crystal & space group & case & theory & remark & result \\
\hline
Y4Ti3O12 & P-1, #2 & - & ML-DFT-r2SCAN & - & mean linear CTE at 300 K 8 ppm/°C \\
RhSbP & P2_1/c, #14 & silicon-for-phosphorus substitution, at the allowed chemical potentials that minimize its formation energy & ML-r2SCAN with HSE06 band edges & further charges may be stable & formation energy with the Fermi level at midgap 0.6 eV \\
CuHgAsS3 & Cc, #9 & - & ML-DFT-r2SCAN & - & ε∞ 10 \\
Y5Ga2Sb2 & Cmce, #64 & - & ML-DFT-r2SCAN & - & predicted electronic band gap 0.0 eV \\
Rh-doped Pt at 600 K & - & - & ML-DFT-r2SCAN & - & grain boundary segregation free energy 0.1 eV \\
glassy Te0.55Sb0.22Si0.16S0.07 & - & - & an ML model of a learned potential & - & mass per unit volume 4.9 g/cm^3 \\
amorphous Ge32As19Sb9Ca40 & - & - & ML-r2SCAN+rVV10 & a learned potential made the glass & formation energy -0.5 eV per atom \\
MgNi4Na6N11 & Immm, #71 & (001) surface & ML-r2SCAN+rVV10 & - & WF 2.2 eV \\
Hf4N3O & P63/mmc & - & ML-DFT-r2SCAN & - & heat of formation -2.0 eV per atom \\
SrTa2O6(100) covered by Li(110) & - & - & ML-r2SCAN+rVV10 & this method failed a lab check & ideal work of separation (W_sep) 1.3 J m⁻² \\
CaBiTeI3 & P-4m2, #115 & (100) surface & ML-r2SCAN+rVV10 & - & surface energy σ 0.2 J m⁻² \\
Mg2Al4Ge5O18 & P4_122, #91 & - & ML-DFT-r2SCAN & - & predicted electronic band gap 4.4 eV \\
β-tungsten & - & isolated Ru impurity & ML-DFT-r2SCAN & - & enthalpy of solution from the pure element 0.1 eV \\
Zr5TaGe4 & P4/m, #83 & (132) surface & ML-DFT-r2SCAN & - & WF 3.9 eV \\
SrBiO2I & Cmcm, #63 & - & ML-DFT-r2SCAN & - & mean linear CTE at 300 K 16 ppm/°C \\
Ca0.5Pb0.5Zr0.25Hf0.75O3–Ba0.5Pb0.5SnO3 heterointerface, coherently strained to (001)-oriented Ba0.5Pb0.5Zr0.5Sn0.5O3 & - & - & an ML model of a dielectric-dependent hybrid with spin–orbit coupling & this method failed a lab check & valence band step from Ba0.5Pb0.5SnO3 to Ca0.5Pb0.5Zr0.25Hf0.75O3 1.0 eV \\
CaYMgGa & F-43m & (110) surface & ML-DFT (LDA) & - & WF 3.5 eV \\
GaAsSb (Sb fraction 0.6875)–AlAsSb (Sb fraction 0.5625) heterointerface, coherently strained to (110)-oriented Al0.75Ga0.25Sb & - & - & ML-HSE06 with spin–orbit coupling & this method failed a lab check & valence band step from AlAs0.4375Sb0.5625 to GaAs0.3125Sb0.6875 0.5 eV \\
NaTa0.25Sb0.75O3–Ba0.5Pb0.5Hf0.75Ti0.25O3 heterointerface, coherently strained to (001)-oriented LaScO3 & - & - & an ML model of a dielectric-dependent hybrid with spin–orbit coupling & this method failed a lab check & valence band step from Ba0.5Pb0.5Hf0.75Ti0.25O3 to NaTa0.25Sb0.75O3 -1.0 eV \\
Yb3AuIn3B2 & Pmmm, #47 & - & ML-DFT-HSE06 & - & predicted electronic band gap 0.0 eV \\
BaCu6Te6S & P2, #3 & - & ML-DFT-r2SCAN & - & heat of formation -0.4 eV per atom \\
ScInCo2Te2O12 & Cm, #8 & - & ML-r2SCAN+U & - & bulk modulus K 175 GPa \\
Be2Fe in contact with Si(110) & - & - & ML-DFT-r2SCAN & - & specific interface energy γi 1.7 J m⁻² \\
glassy As0.4Se0.37Ge0.23 & - & - & ML-r2SCAN with HSE06's shift & a learned potential made the glass; this method failed a lab check & predicted E_Tauc 1.1 eV \\